Predictions of a model fitted to DFT for materials that may not exist:

When Tm2Ge3Te6 (C2, #5) is calculated with ML-r2SCAN+rVV10 and r2SCAN, the ⟨ħω_LO⟩ is 14.3 meV.
We ran ML-r²SCAN on Cu6Ge (P3m1) and found that its net spin moment is 0.000 μB per atom.
When Zn3MoN4 (Pmn21) (at 300 K) is calculated with ML-r²SCAN, the phonon thermal conductivity is 31.7 W/(m·K).
When MgZnGe2P4 (I-4, #82) is calculated with ML-r²SCAN, the energy separation between the two highest valence bands is 0.021 eV.